| Compound | Symmetry | Case | Functional | Remark | Result |
|---|---|---|---|---|---|
| La3Ni3Zn | Cmcm | - | ML-r²SCAN+rVV10 | - | shear modulus 13.8 GPa |
| Zn10InGa3O16 | P2/m | (20-1) surface | ML-r²SCAN | - | IP 6.18 eV |
| non-crystalline (Bi2O3)0.923(TiO2)0.077 | - | - | ML-r²SCAN with HSE06's shift | a learned potential made the glass; this method failed a lab check | predicted optical band gap (Tauc) 2.97 eV |
| orthorhombic Zn4HfN4 | Cmcm, #63 | - | ML-r²SCAN | - | predicted band gap 1.07 eV |
| (210) cubic Y3SrC4 surface | F-43m, #216 | - | ML-r²SCAN | - | WF 2.59 eV |
| (010) orthorhombic ThTiN surface | Pmn21, #31 | - | ML-r²SCAN | - | surface energy γ 1.51 J m-2 |
| ZnTe0.1875S0.8125/GaSb0.25As0.75 heterostructure (substrate: GaAs(001)) | - | - | ML-HSE06 + SOC | this method failed a lab check | CBO (GaAs0.75Sb0.25 relative to ZnS0.8125Te0.1875) -0.13 eV |
| monoclinic Hf6Sc12Ti4Pd5Au18 | C2, #5 | - | ML-r²SCAN | - | Drude plasma frequency 2.20 eV |
| non-crystalline (SiO2)0.33(SnO2)0.33(TiO2)0.18(BaO)0.16 | - | - | ML-r²SCAN+rVV10 | a learned potential made the glass | per-atom formation energy -2.67 eV/atom |
| (001) LiGaSi2O6 clinopyroxene surface | C2/c, #15 | from the bulk band edges | ML-r²SCAN | - | IP 8.12 eV |
| film of orthorhombic ZnSb(100) on tetragonal AlInP2(001) [zincblende (100)] | - | - | ML-r²SCAN+rVV10 with HSE06 band edges | - | VBO (ZnSb relative to AlInP2) 0.77 eV |
| (001) tetragonal TaGaTe surface | P4/nmm, #129 | - | ML-r²SCAN | - | WF 4.53 eV |
| trigonal Ba3YHfGeO9 | P3m1, #156 | - | ML-r²SCAN | - | E_form -3.06 eV/atom |
| V4Re3C4 | I4/mmm | - | ML-GGA-PBEsol | - | E_form -0.36 eV/atom |
| a-Fe80Nb7B13 | - | - | ML-r²SCAN | a learned potential made the glass; the modulus is about 15% above a fully relaxed glass's | modulus of elasticity in tension 156 GPa |
| amorphous Sn70Sb26Hf4 oxide | - | - | ML-r²SCAN with HSE06's shift | a learned potential made the glass; this method failed a lab check | predicted optical band gap (Tauc) 2.41 eV |
| BaCu14O8 | C2/c | - | ML-r²SCAN+U | - | predicted band gap 1.23 eV |
| (20-1) monoclinic Ti7S8 surface | C2/m, #12 | - | ML-RPBE | - | DFT-RPBE adsorption energy E_ads of N -0.16 eV |
| non-crystalline As45Sb23Se32 | - | - | ML-r²SCAN+D3 | a learned potential made the glass | ΔE_form 0.01 eV/atom |
| orthorhombic CrPBr5Cl6 | Cmce, #64 | - | ML-r²SCAN and r²SCAN+rVV10 | - | ε(0) 5.66 |
| triclinic Ag3VS4 | P-1, #2 | - | ML-r²SCAN | - | ε_inf 8.1 |
| (001) tetragonal LaScAlAgPdPt2 surface | P4mm, #99 | - | ML-r²SCAN | - | WF 3.40 eV |
| Ba2Hf2CdO7 | P-3m1 | - | ML-r²SCAN | without LO-TO splitting | highest optical phonon frequency at Γ 764 1/cm |
| monoclinic LiGaSn2S6 | Cc, #9 | - | ML-HSEsol | - | ε(0) 8.2 |
| orthorhombic La3V2Si3 | Cmcm, #63 | - | ML-r²SCAN | - | Drude plasma frequency 1.37 eV |
| TiSb in contact with ZnO(10-10) | - | - | ML-r²SCAN with HSE06 band edges | this method failed a lab check | φBn -0.42 eV |
| monoclinic MgAl4GeN6 | Cm, #8 | - | ML-r²SCAN | without LO-TO splitting | highest optical phonon frequency at Γ 783 1/cm |
| (010) orthorhombic Y2Co5Ho4 surface | Fmmm, #69 | - | ML-r²SCAN | - | WF 2.94 eV |
| tetragonal Pt2PdSe2 | I4/mmm, #139 | - | ML-r²SCAN | - | predicted band gap 0.00 eV |
| rhombohedral sodium gadolinium sulfide | R-3m, #166 | vacant sodium site | ML-r²SCAN+rVV10 with HSE06 band edges | further charges may be stable | (+/0) charge transition level above the VBM 0.33 eV |
| (100) monoclinic Na2Be(CrO4)2 surface | P21/c, #14 | from the bulk band edges | ML-HSE | - | IP 8.52 eV |
| monoclinic Na5GaCl8 | C2, #5 | - | ML-r²SCAN+rVV10 | - | E_form -1.91 eV/atom |